Machine-learning estimates, not calculations

surrogate r2SCAN+rVV10 gives KErS<sub>2</sub>(0001) (R-3m) covered by hafnium(10-10) (P6<sub>3</sub>/mmc) (remark: this method failed a lab check: work of separation) a work per unit area to separate the interface into two free surfaces of 0.3 J/m². surrogate r2SCAN+rVV10 gives Zr<sub>3</sub>Te(110) (I-4) covered by HfRu(100) (Pm-3m) a work per unit area to separate the interface into two free surfaces of 5.2 J/m². surrogate r2SCAN+rVV10 gives Pm-3m PdCu3(110) on P63/mmc Ti(10-11) a work per unit area to separate the interface into two free surfaces of 4.5 J/m². surrogate r2SCAN+rVV10 gives SrMg(100) (Pm-3m) covered by dititanium carbide (100) (Fd-3m) a work per unit area to separate the interface into two free surfaces of 1.9 J/m². surrogate r2SCAN+rVV10 predicts that indium monoselenide (0001) (P6<sub>3</sub>/mmc) covered by Ti<sub>5</sub>Al<sub>2</sub>C<sub>3</sub>(0001) (R-3m) (remark: this method failed a lab check: work of separation) has a work per unit area to separate the interface into two free surfaces of 2.4 J/m². surrogate r2SCAN+rVV10 gives cadmium diphosphide (100) (Pna2<sub>1</sub>) covered by AlGaN<sub>2</sub>(010) (Pmc2<sub>1</sub>) [wurtzite (10-10)] a work per unit area to separate the interface into two free surfaces of 1.3 J/m². surrogate r2SCAN+rVV10 gives gold(100) (Fm-3m) covered by IrGe(001) (Pnma) a work per unit area to separate the interface into two free surfaces of 2.4 J/m². surrogate r2SCAN+rVV10 gives I4/mmm TaNi2(001) on R-3 BaSnF6(10-10) (remark: this method failed a lab check: work of separation) a work per unit area to separate the interface into two free surfaces of 0.7 J/m². surrogate r2SCAN+rVV10 gives a chromium(110)/lanthanum aluminate (10−14) stack (remark: this method failed a lab check: a work of adhesion's change between two substrates) a reversible work per unit area to separate the interface into two free surfaces of 1.9 J/m². surrogate r2SCAN+rVV10 gives P63/mmc Nb2GaC(0001) on P-3m1 Hf2N2S(0001) (remark: this method failed a lab check: work of separation) a work per unit area to separate the interface into two free surfaces of 3.5 J/m². surrogate r2SCAN+rVV10 gives gadolinium scandate (100) (Pnma) covered by ruthenium dioxide (100) (P4<sub>2</sub>/mnm) (remark: this method failed a lab check: work of separation) a work per unit area to separate the interface into two free surfaces of 2.3 J/m². surrogate r2SCAN+rVV10 predicts that Ti<sub>3</sub>O(10-10) (P-31c) covered by beryllium(10-11) (P6<sub>3</sub>/mmc) has a work per unit area to separate the interface into two free surfaces of 3.1 J/m². surrogate r2SCAN+rVV10 predicts that I4/m Nb5Se4(100) on Fm-3m CdF2(111) (remark: this method failed a lab check: work of separation) has a work per unit area to separate the interface into two free surfaces of 0.7 J/m². surrogate r2SCAN+rVV10 predicts that strontium zinc oxide (001) (Pnma) covered by LiC(101) (Immm) has a work per unit area to separate the interface into two free surfaces of 1.2 J/m². surrogate r2SCAN+rVV10 predicts that alumina(100) (C2/m) covered by HoTl(100) (Pm-3m) (remark: this method failed a lab check: work of separation) has a work per unit area to separate the interface into two free surfaces of 1.2 J/m². surrogate r2SCAN+rVV10 gives C2/m Nb6C5(021) on P63/mmc RhTe(10-10) a work per unit area to separate the interface into two free surfaces of 1.8 J/m². surrogate r2SCAN+rVV10 predicts that Pca21 ZrO2(110) on P4mm BaTiO3(100) has a work per unit area to separate the interface into two free surfaces of 1.9 J/m². surrogate r2SCAN+rVV10 predicts that a copper(001)/S-terminated Ti<sub>2</sub>SC(0001) stack (remark: this method has passed no lab check, and failed one on pairs that react) has a reversible work per unit area to separate the interface into two free surfaces of 2.1 J/m². surrogate r2SCAN+rVV10 gives Pm-3m NdHg(100) on Pm-3m TiTc(111) a work per unit area to separate the interface into two free surfaces of 3.7 J/m². surrogate r2SCAN+rVV10 predicts that manganese titanate (0001) (R-3) covered by germanium selenide (100) (Pnma) has a work per unit area to separate the interface into two free surfaces of 0.7 J/m². surrogate r2SCAN+rVV10 predicts that Ba<sub>3</sub>In<sub>2</sub>O<sub>6</sub>(001) (I4/mmm) covered by aluminum(111) (Fm-3m) (remark: this method failed a lab check: work of separation) has a work per unit area to separate the interface into two free surfaces of 1.5 J/m². surrogate r2SCAN+rVV10 gives barium carbonate (100) (Pnma) covered by indium antimonide (111)A (F-43m) a work per unit area to separate the interface into two free surfaces of 0.5 J/m². surrogate r2SCAN+rVV10 predicts that boron phosphide (110) (F-43m) covered by zinc diselenide (110) (Pa-3) has a work per unit area to separate the interface into two free surfaces of 1.3 J/m². surrogate r2SCAN+rVV10 gives titanium aluminide (101) (P4/mmm) covered by Ti<sub>3</sub>AlC(100) (Pm-3m) a work per unit area to separate the interface into two free surfaces of 3.5 J/m². surrogate r2SCAN+rVV10 predicts that Ir(111) on NiGe(111) (MnP structure) (remark: this method has passed no lab check, and failed one on pairs that react) has a reversible work per unit area to separate the interface into two free surfaces of 3.7 J/m². surrogate r2SCAN+rVV10 gives a titanium aluminide (101)/calcium molybdate (112) stack (remark: this method failed a lab check: a work of adhesion's change between two substrates) a reversible work per unit area to separate the interface into two free surfaces of 1.7 J/m². surrogate r2SCAN+rVV10 gives magnesium scandium sulfide (100) (Fd-3m) covered by calcium peroxide (001) (I4/mmm) a work per unit area to separate the interface into two free surfaces of 0.5 J/m². surrogate r2SCAN+rVV10 gives lanthanum oxysulfide (0001) (P-3m1) covered by Mo<sub>3</sub>Ga(111) (Pm-3n) (remark: this method failed a lab check: work of separation) a work per unit area to separate the interface into two free surfaces of 2.5 J/m². surrogate r2SCAN+rVV10 gives Pm-3m LaCd(100) on Fm-3m CdF2(110) (remark: this method failed a lab check: work of separation) a work per unit area to separate the interface into two free surfaces of 2.9 J/m². surrogate r2SCAN+rVV10 predicts that aluminum fluoride (01-12) (R-3c) covered by yttrium diboride (10-11) (P6/mmm) (remark: this method failed a lab check: work of separation) has a work per unit area to separate the interface into two free surfaces of 1 J/m². surrogate r2SCAN+rVV10 predicts that lanthanum copper oxysulfide (001) (P4/nmm) covered by thorium mononitride (100) (Fm-3m) (remark: this method failed a lab check: work of separation) has a work per unit area to separate the interface into two free surfaces of 2.1 J/m². surrogate r2SCAN+rVV10 predicts that germanium selenide (100) (Pnma) covered by strontium(10-11) (P6<sub>3</sub>/mmc) (remark: this method failed a lab check: work of separation) has a work per unit area to separate the interface into two free surfaces of 1.3 J/m².